# Machine-learning estimates for possibly hypothetical materials

ML-r²SCAN run on tetragonal zirconium indium germanide Zr4InGe (space group I422) finished: plasma energy ħω_p (r2SCAN) = 3.3 eV